compound	symmetry	method	transverse acoustic velocity [km s⁻¹]
Sr2Ga3	Fdd2	ML-r2SCAN meta-GGA	2.27
MnCuAuP	P2_1/c, No. 14	ML-r2SCAN meta-GGA	1.85
HfAu4Zn2	R-3m, No. 166	ML-r2SCAN meta-GGA	1.34
Ba3InGa3Rh2	C2/m, No. 12	ML-r2SCAN meta-GGA	1.75
CaYSc5Al4Ag3	P21/m	ML-r2SCAN meta-GGA	2.82
La2AuAl3	Fmmm, No. 69	ML-r2SCAN meta-GGA	2.41
Yb4CrRe7O32	P2_1, No. 4	ML-r²SCAN+rVV10	2.05
Mn3Al6B2Mo2Rh9	P3m1, No. 156	ML-r2SCAN meta-GGA	3.36
Ti4Co2AsP	Pm, No. 6	ML-r2SCAN meta-GGA	3.87
CaRhPtCu	Pmmm	ML-r2SCAN meta-GGA	2.15
Pd7Se4	P2_12_12, No. 18	ML-r2SCAN meta-GGA	1.78
SeF	P2_1/m, No. 11	ML-r²SCAN+rVV10	1.43